Compound  Functional  Remark  Schottky barrier Φn [eV]
Ti3Rh5 contact on AlN(0001)  ML-r²SCAN with HSE06 band edges  this method failed a lab check  2.89
InP3 contact on ZnO(0001)  ML-r²SCAN with HSE06 band edges  this method failed a lab check  -0.30
YB2 contact on diamond(110)  ML-r²SCAN with HSE06 band edges  this method failed a lab check  4.18
VPt3 contact on diamond(110)  ML-r²SCAN with HSE06 band edges  this method failed a lab check  4.22
LaPt5 contact on AlSb(001)  ML-r²SCAN with HSE06 band edges  this method failed a lab check  0.97
Ni2Si contact on c-BN(110)  ML-r²SCAN with HSE06 band edges  this method failed a lab check  2.90
VGe2 contact on InGaP2(001)  ML-r²SCAN with HSE06 band edges  this method failed a lab check  0.83
LaIr5 contact on β-Ga2O3(001)  ML-r²SCAN with HSE06 band edges  this method failed a lab check  0.37
Pd on GaN(000-1)  ML-r²SCAN with HSE06 band edges  this method failed a lab check  1.48
CoSn2 on Si(111)  ML-r²SCAN with HSE06 band edges  this method failed a lab check  0.60
TiGa3 contact on 4H-SiC(000-1)  ML-r²SCAN with HSE06 band edges  this method failed a lab check  1.54
YCu5 on Si(001), with segregated N  ML-r²SCAN with HSE06 band edges  this method failed a lab check  0.28
LaZn4 contact on Ge(111)  ML-r²SCAN with HSE06 band edges  this method failed a lab check  0.47
IrSn2 on H-terminated diamond(110)  ML-r²SCAN with HSE06 band edges  this method failed a lab check  4.91
NbZn3 on SiGe(110)  ML-r²SCAN with HSE06 band edges  this method failed a lab check  0.59
LaZn contact on 3C-SiC(110)  ML-r²SCAN with HSE06 band edges  this method failed a lab check  0.69